Estimates for ideal, clean interfaces

Compound & Method & Remark & Work of interfacial separation [J/m²] \\
\hline
W$_{2}$B(211)/AlInP$_{2}$(001) [zincblende (100)] & ML-r2SCAN+rVV10 & this method failed a lab check: work of separation & 2.34 \\
NiAl(110)/Ta$_{2}$B(211) & ML-r2SCAN+rVV10 & - & 4.21 \\
Ru$_{2}$Si(100)/Al(100) & ML-r2SCAN+rVV10 & - & 4.79 \\
CuAu$_{3}$(111)/Ag$_{2}$BaGeS$_{4}$(001) & ML-r2SCAN+rVV10 & this method failed a lab check: work of separation & 0.89 \\
Fm-3m ScB12(110) on Pm-3m RuAl(110) & ML-r2SCAN+rVV10 & - & 4.76 \\
Y$_{3}$Ge$_{5}$(001)/RbGeI$_{3}$(110) & ML-r2SCAN+rVV10 & this method failed a lab check: work of separation & 0.42 \\
Ti$_{3}$Al(0001)/Na(100) & ML-r2SCAN+rVV10 & - & 1.16 \\
PbTi$_{3}$O$_{7}$(001)/hexagonal BN(0001) & ML-r2SCAN+rVV10 & - & 0.38 \\